All results below come from a machine-learned surrogate that estimates what the named method would give; none is a calculation or measurement. Some random noise has been added.

With ML-predicted HSE06, the defect-pair binding energy (all species neutral, positive for attraction) for the P-on-Mo substitution adjacent to the Na adatom in monolayer MoTe2 is about 0.8 eV.
When O occupying one F site immediately neighbouring Ni occupying one Ca site in CaF2 is treated with ML-predicted HSE06, the defect binding energy (pair and separate parts all uncharged, positive means bound) is 5.9 eV.
For an interstitial Pt atom directly beside P on the Al sublattice in θ-Al2O3, the pair binding energy (energy of the isolated neutral defects minus that of the neutral pair) at the ML-predicted HSE06 level of theory is about 1.57 eV.
[ML-predicted HSE06] The association energy (energy released on pairing, with all species neutral) for the 1NN complex of As substituting for O with Be substituting for Al in Al2O3 (C2/m) is 2.2 eV.
Here the defect binding energy (pair and separate parts all uncharged, positive means bound) for a defect pair in bixbyite Y2O3 with the Pd_Y substitutional defect next to Sb on the O sublattice is given by ML-predicted HSE06 as 3.25 eV.
The ML-predicted HSE06 number for the binding energy of an interstitial Zn atom as a nearest neighbour of a single Co interstitial in 3C-SiC (remark: all defects neutral) is about 1.70 eV.
Question: For the first-neighbour pair formed by Cr occupying one Ge site and C at a site normally held by O in rutile GeO2, what is the pair binding strength (energy by which the neutral pair lies below its separate neutral constituents) in ML-predicted HSE06? Answer: 1.22 eV.
Based on ML-predicted HSE06, the binding energy (cost of moving the two defects far apart, all species neutral) for Y on the Ti sublattice next to Br at a site normally held by O in TiO2 (P42/mnm) is estimated at 3.0 eV.
If ML-predicted HSE06 is used for substitutional P on the C site in the first coordination shell of a single Zn atom replacing Si in 4H-SiC, the resulting neutral binding energy (referenced to the two isolated neutral defects, positive if pairing is favoured) is 3.5 eV.
At the ML-predicted HSE06 level, the association energy (energy released on pairing, with all species neutral) for Sb occupying one C site and the Ca_Si substitutional defect in adjacent positions in the 3C-SiC lattice is 2.3 eV.
For LaAlO3 with the Ta interstitial sitting right next to the Sb-on-O substitution (remark: all defects neutral), we find the ML-predicted HSE06 defect-pair binding energy to be 4.9 eV.
In the ML-predicted HSE06 description of an interstitial Fe atom and the Al interstitial on neighbouring sites in tetragonal SrTiO3, the association energy (energy released on pairing, with all species neutral) is 1.1 eV.
Estimated neutral-state binding energy for a pair of adjacent defects in Hf0.5Zr0.5O2 in hafnia's polar orthorhombic form, with Hf and Zr in alternate (001) planes comprising Sc at an interstitial site and the Ti interstitial (ML-predicted HSE06): -0.7 eV.
At the ML-predicted HSE06 level, the binding energy (drop in energy from two distant neutral defects to one neutral pair) for the Ge-on-Al substitution in the first coordination shell of the O_i defect in α-Al2O3 is 3.55 eV.
